README: all listed values are machine-learned estimates of what the stated method would give and should not be cited as calculations or measurements. Some random noise has been added.

For reference, the ML-estimated HSE06 interstitial detachment energy (cost of moving the added interstitial far from the cluster, all species neutral) for an extra F atom between lattice sites attached to the vacancy-dopant cluster Be2V in Si is 3.1 eV.
Entry for substitutional Mg on the Ge site and one C atom in place of a host Ge atom in adjacent positions in the germanium lattice: ML-estimated HSE06 binding energy (energy released when two neutral defects form a neutral pair) = 1.4 eV.
Turning to a pair of adjacent defects in SiGe, ordered as zinc blende (the real alloy is random) comprising the Fe_Ge substitutional defect and Fe substituting for Si, the ML-estimated HSE06 defect binding energy (pair and separate parts all uncharged, positive means bound) amounts to 1.15 eV.
As for Si (Fd-3m) containing Au at an interstitial site attached to a vacancy whose nearest neighbours include three B, the attachment energy (one extra neutral interstitial joining a neutral cluster, positive if bound) with ML-estimated HSE06 comes out at about 5.20 eV.
What does ML-estimated HSE06 give for the pair dissociation energy (energy needed to split the neutral pair into isolated neutral defects) of one Pd atom in an interstitial position paired with the Pd_Ge substitutional defect at nearest-neighbour distance in germanium? about 1.28 eV.
As for the vacancy-dopant cluster C3V in Si (Fd-3m) with the Li_i defect attached, the trap binding energy (last interstitial only, all species neutral, positive if trapped) with ML-estimated HSE06 comes out at about 3.1 eV.
Evaluating the complex binding energy (sum of the two neutral formation energies minus that of the neutral pair) for SiGe in which a vacant Si site has captured interstitial Pd with ML-estimated HSE06 gives 2.88 eV.
If ML-estimated HSE06 is used for a monovacancy with two C substituted in its first shell in germanium with the Hf interstitial attached (remark: all defects neutral), the resulting stepwise interstitial binding energy is 6.1 eV.
According to ML-estimated HSE06, the binding energy (separated minus paired, all defects neutral) for the nearest-neighbour configuration of a vacant Ge site and Se on the Si sublattice in SiGe, ordered as zinc blende (the real alloy is random) equals about 2.1 eV.
For an interstitial Zn atom directly beside the Nb-on-Si substitution in SiGe, ordered as zinc blende (the real alloy is random), the ML-estimated HSE06 pairing energy (isolated neutral defects minus neutral pair, positive if bound) is 3.0 eV.
If you need the incremental binding energy (separate cluster and interstitial minus the combined complex, all neutral) for Ge containing S at an interstitial site attached to the dopant-decorated vacancy In4V, ML-estimated HSE06 gives 3.76 eV.
Modelling the Zn2GeV cluster in silicon (remark: all defects neutral) with ML-estimated HSE06, one finds that the total binding energy is about 4.00 eV.
Next is a complex of substitutional Sb on the Ge site and Nb at a site normally held by Ge at nearest-neighbour separation in SiGe, ordered as zinc blende (the real alloy is random), where ML-estimated HSE06 puts the pair stabilization energy (energy saved by combining two neutral defects into a neutral complex) at about 0.1 eV.
Estimated binding energy (cost of moving the two defects far apart, all species neutral) for N at an interstitial site with Ru at a site normally held by Si as its nearest neighbour in SiGe (F-43m) (ML-estimated HSE06): about 1.1 eV.
Density functional theory with ML-estimated HSE06 puts the capture energy (drop in energy on adding one neutral interstitial to the neutral cluster) for interstitial Cu added to a single Sb3V defect in germanium at about 2.70 eV.
Checked the ML-estimated HSE06 capture energy (drop in energy on adding one neutral interstitial to the neutral cluster) for a vacancy decorated with four Ga on adjacent substitutional sites in germanium with interstitial Ta attached and got about 2.4 eV.
ML-estimated HSE06 | B occupying one Ge site as a nearest neighbour of the Ni_i defect in Ge (Fd-3m) | neutral complex binding energy | 1.1 eV
